Estimated by a model fitted to DFT

Compound  Theory  Remark  Result
Nb3Pt(111) grown on Tl(0001)  surrogate r2SCAN+rVV10  -  work of separation per unit area 2.09 J/m2
Rh2P(111) grown on Hf2Ge(112)  surrogate r2SCAN+rVV10  -  work of separation per unit area 3.87 J/m2
Pm-3m VRh3(100) on P4/mmm FePd(101)  surrogate r2SCAN+rVV10  -  work of separation per unit area 4.31 J/m2
film of Ti(0001) on NaCl(001)  surrogate r2SCAN+rVV10  this method failed a lab check: a work of adhesion's change between two substrates  interface separation energy 0.55 J/m2
Sc2O2S(0001) grown on 4H SiC(0001)A  surrogate r2SCAN+rVV10  -  work of separation per unit area 3.87 J/m2
Fddd RuAl2(111) on R-3m KErTe2(10-14)  surrogate r2SCAN+rVV10  -  work of separation per unit area 0.94 J/m2
NbP(001) grown on Cu3TaTe4(110)  surrogate r2SCAN+rVV10  this method failed a lab check: work of separation  work of separation per unit area 2.03 J/m2
bcc W(100) grown on Pr2O2Te(101)  surrogate r2SCAN+rVV10  this method failed a lab check: work of separation  work of separation per unit area 1.78 J/m2
Fm-3m Co(100) on Fm-3m Ag(100)  surrogate r2SCAN+rVV10  -  work of separation per unit area 2.76 J/m2
C2/m TiO(20-1) on Fm-3m Cu(111)  surrogate r2SCAN+rVV10  -  work of separation per unit area 2.4 J/m2
Ti(0001) grown on CuAl2(110)  surrogate r2SCAN+rVV10  -  work of separation per unit area 3.59 J/m2
Im-3m K(110) on I41/a CaZnF4(101)  surrogate r2SCAN+rVV10  this method failed a lab check: work of separation  work of separation per unit area 0.84 J/m2
SrPd5(0001) grown on Na(110)  surrogate r2SCAN+rVV10  -  work of separation per unit area 2 J/m2
Mg(10-11) grown on InBi(102)  surrogate r2SCAN+rVV10  -  work of separation per unit area 0.88 J/m2
Ni2In3(10-10) grown on Nb3Sn(100)  surrogate r2SCAN+rVV10  -  work of separation per unit area 3.46 J/m2
ZrSi2(010) grown on InGaP2(100) [zincblende (110)]  surrogate r2SCAN+rVV10  this method failed a lab check: work of separation  work of separation per unit area 1.98 J/m2